These notes report only estimates from a machine-learned model of what the named methods would give, not calculations or measurements. Some random noise has been added.

The short answer is that the ML-HSE06 binding energy for one vanadium atom in place of a host Ge atom next to Na on the Si sublattice in SiGe (F-43m) (remark: all defects neutral) is 2.9 eV.
Within the ML-HSE06 approximation, the neutral-state binding energy for a complex of Cd substituting for Si and Sc on the Ge sublattice at nearest-neighbour separation in SiGe (F-43m) takes the value 1.2 eV.
With the ML-HSE06 functional, the binding energy of the added interstitial for an extra Fe atom between lattice sites trapped by a vacancy decorated with two Ge on adjacent substitutional sites in Si (remark: all defects neutral) works out to 3.8 eV.
Checked the ML-HSE06 neutral-pair binding energy (positive when the pair is more stable than its separate neutral parts) for the Be_Si substitutional defect with a substitutional Sb atom as its nearest neighbour in silicon and got 1.7 eV.
As for SiGe, ordered as zinc blende (the real alloy is random) containing the P_Ge substitutional defect and one Sr atom in place of a host Ge atom as nearest neighbours, the neutral-pair binding energy with ML-HSE06 comes out at 1.43 eV.
The predicted neutral-interstitial binding energy for a monovacancy with four B substituted in its first shell in germanium after capturing an extra W atom between lattice sites, using ML-HSE06, is about 4.8 eV.
Q: What is the ML-HSE06 pair binding energy (neutral charge states, negative if unbound) for W at an interstitial site in the first coordination shell of an extra Zn atom between lattice sites in SiGe? A: 1.05 eV.
Q: What is the ML-HSE06 pair stabilization energy (energy saved by combining two neutral defects into a neutral complex) for a complex of substitutional Pt on the Ge site and Mn occupying one Ge site at nearest-neighbour separation in SiGe, ordered as zinc blende (the real alloy is random)? A: 0.6 eV.
Our ML-HSE06 estimate of the interstitial trapping energy for a cluster of four Ga substituted next to a vacancy in silicon with a single Mn interstitial attached (remark: all defects neutral) is 1.9 eV.
Result for a cluster of one Ga and three N substituted next to a vacancy in Si (Fd-3m) (remark: all defects neutral), ML-HSE06 level, cumulative binding energy: about 8.6 eV.
Q: What is the ML-HSE06 stepwise interstitial binding energy for Ge (Fd-3m) containing Na at an interstitial site attached to the vacancy-centred InV cluster (remark: all defects neutral)? A: about 1.6 eV.
